* AcRh3GaB [Cmcm]: ML-r²SCAN states at Fermi level 0.256 per eV per atom